According to ML-r2SCAN+rVV10 with HSE06 band edges, Re on Ba's site in Ba2HfSe3S in Immm (in the growth that favours it most) (remark: further charges may be stable) has a defect formation energy E^f for a mid-gap Fermi level of 2.48 eV. According to ML-r2SCAN with HSE06 band edges, La on Mg's site in Mg2Zn3SeS4 in I-4m2 (in the growth that favours it most) (remark: further charges may be stable) has a defect formation energy E^f for a mid-gap Fermi level of 1.11 eV. According to ML-r2SCAN with HSE06 band edges, N on O's site in La2O2(SeO4) in Pm (in the growth that favours it most) (remark: further charges may be stable) has a defect formation energy E^f for a mid-gap Fermi level of 3.90 eV. According to ML-r2SCAN with HSE06 band edges, Pd on Ge's site in Ba2MgGe2O7 in P-421m (in the growth that favours it most) (remark: further charges may be stable) has a defect formation energy E^f for a mid-gap Fermi level of 2.67 eV. According to ML-r2SCAN with HSE06 band edges, Al_Zn in tetragonal LiZnP (lithium zinc phosphide) in P4/nmm (growth conditions giving the lowest defect formation energy) (remark: further charges may be stable) has a defect formation energy E^f for a mid-gap Fermi level of 0.51 eV. At the ML-r2SCAN with HSE06 band edges level, H_i in monoclinic Cu3KTe2 in C2/m (growth conditions giving the lowest defect formation energy) (remark: further charges may be stable) shows a defect formation energy E^f for a mid-gap Fermi level of 1.10 eV. According to ML-r2SCAN with HSE06 band edges, La_Be in hexagonal BeCN2 in P63/mmc (growth conditions giving the lowest defect formation energy) (remark: further charges may be stable) has a defect formation energy E^f for a mid-gap Fermi level of 3.78 eV. At the ML-r2SCAN+rVV10 with HSE06 band edges level, Se_i in orthorhombic MnRbSe in Pnma (growth conditions giving the lowest defect formation energy) (remark: further charges may be stable) shows a defect formation energy E^f for a mid-gap Fermi level of 1.15 eV. According to ML-r2SCAN+rVV10 with HSE06 band edges, Cd_Se in tetragonal Cd9Ge2Hg10Se23 in I-4m2 (growth conditions giving the lowest defect formation energy) (remark: further charges may be stable) has a defect formation energy E^f for a mid-gap Fermi level of 0.68 eV. At the ML model of the study of a defect (r2SCAN, against HSE06's band edges) level, H_i in orthorhombic ordered Sc0.6In0.4N in P212121 (remark: further charges may be stable) shows a defect formation energy at mid-gap under the most favorable growth conditions of 0.32 eV. At the ML model of the study of a defect (r2SCAN+rVV10, against HSE06's band edges) level, I_Se in orthorhombic C2N2Se in Cmce (remark: further charges may be stable) shows a defect formation energy at mid-gap under the most favorable growth conditions of 2.47 eV. At the ML model of the study of a defect (r2SCAN, against HSE06's band edges) level, Cu on Al's site in ScAl3N4 in Cm (remark: further charges may be stable) shows a defect formation energy at mid-gap under the most favorable growth conditions of 3.07 eV. At the ML-r2SCAN with HSE06 band edges level, Sn_Se in cubic BiIrSe in P213 (growth conditions giving the lowest defect formation energy) (remark: further charges may be stable) shows a defect formation energy E^f for a mid-gap Fermi level of 1.31 eV. At the ML-r2SCAN with HSE06 band edges level, v_O in monoclinic Sr2YTaO6 (strontium yttrium tantalate) in C2/m (growth conditions giving the lowest defect formation energy) (remark: further charges may be stable) shows a defect formation energy E^f for a mid-gap Fermi level of -1.02 eV. At the ML-r2SCAN with HSE06 band edges level, N_Se in tetragonal AgBeLiSe4Si in I-4 (growth conditions giving the lowest defect formation energy) (remark: further charges may be stable) shows a defect formation energy E^f for a mid-gap Fermi level of 2.06 eV. At the ML model of the study of a defect (r2SCAN, against HSE06's band edges) level, Sn_Ta in rhombohedral LiTaO3 (lithium metatantalate) in R3c (remark: further charges may be stable) shows a defect formation energy at mid-gap under the most favorable growth conditions of 0.31 eV.